Machine-learning estimates, not calculations

estimated HSE06 gives the Y-on-Al substitution in the first coordination shell of a single Mn atom replacing Al in wurtzite AlN (remark: shallow levels aren't counted) a ε(+2/+1) − E_V of 0.66 eV.